These calculated values have been blurred a little, so none is exact.

Entry for P-3m1 AgScSe2(10-10) on R-3m Sb2Te3(0001): approximate r²SCAN+rVV10 with HSE06 band edges conduction band discontinuity ΔE_c (positive if higher in AgScSe₂) = about 0.64 eV.
The approximate r²SCAN+rVV10 with HSE06 band edges result for the conduction band discontinuity ΔE_c (positive if higher in PdSe) of P42/mbc PdSe(001) on I-42d MgSiAs2(001) is -1.04 eV.
In this work, the conduction band discontinuity ΔE_c (positive if higher in FeSe₂) for the orthorhombic FeSe₂(010)/SiO₂(100) [I4̄2d] interface at the approximate r²SCAN+rVV10 with HSE06 band edges level is -1.63 eV.
The conduction band discontinuity ΔE_c (positive if higher in PrOBr) that approximate r²SCAN+rVV10 with HSE06 band edges assigns to the tetragonal PrOBr(001)/cubic SiC₂N₄(100) interface (remark: 4f levels left out) is about -0.43 eV.
For the cubic BaTe(100)/SiC(100) [F4̄3m] interface, the conduction band discontinuity ΔE_c (positive if higher in BaTe) expected from approximate r²SCAN+rVV10 with HSE06 band edges is 0.5 eV.
For the conduction band discontinuity ΔE_c (positive if higher in Sr₃BiN) of the cubic Sr₃BiN(110)/TiO₂(101) [I4₁/amd] interface, approximate r²SCAN+rVV10 with HSE06 band edges yields 0.93 eV.
Q: What is the approximate r²SCAN+rVV10 with HSE06 band edges conduction band discontinuity ΔE_c (positive if higher in AgTaF₆) for the tetragonal AgTaF₆(102)/cubic BAs(110) interface? A: 1.1 eV.
In approximate r²SCAN+rVV10 with HSE06 band edges, the conduction band discontinuity ΔE_c (positive if higher in ZnRh₂O₄) associated with the cubic ZnRh₂O₄(100)/SnSe(010) [Cmcm] interface is 0.8 eV.
The table lists the approximate r²SCAN+rVV10 with HSE06 band edges conduction band discontinuity ΔE_c (positive if higher in SrMnO₃) for the cubic SrMnO₃(111)/rhombohedral Ba₃P₂O₈(0001) interface as -4.20 eV.
The conduction band discontinuity ΔE_c (positive if higher in WSe₂) for P63/mmc WSe2(0001) on R-3m KLaS2(0001), according to approximate r²SCAN+rVV10 with HSE06 band edges, is -2.07 eV.
The value we adopt for the approximate r²SCAN+rVV10 with HSE06 band edges conduction band discontinuity ΔE_c (positive if higher in MnF₂) of P42/mnm MnF2(100) on I4/mmm K2MgH4(001) is -1.28 eV.
The table lists the approximate r²SCAN+rVV10 with HSE06 band edges conduction band discontinuity ΔE_c (positive if higher in SrY₂O₄) for the orthorhombic SrY₂O₄(001)/tetragonal AlInAs₂(112) [zincblende (110)] interface as -0.17 eV.
For the tetragonal InGaAs₂(100) [zincblende (110)]/SnSe(100) [Pnma] interface, approximate r²SCAN+rVV10 with HSE06 band edges gives the conduction band discontinuity ΔE_c (positive if higher in InGaAs₂) as about -0.11 eV.
For the orthorhombic Sr₃P₄(110)/cubic MgS(100) interface, approximate r²SCAN+rVV10 with HSE06 band edges gives the conduction band discontinuity ΔE_c (positive if higher in Sr₃P₄) as -0.34 eV.
We consider the tetragonal GeO₂(110)/tetragonal Ba₂HfS₄(110) interface, for which the approximate r²SCAN+rVV10 with HSE06 band edges conduction band discontinuity ΔE_c (positive if higher in GeO₂) is -0.37 eV.
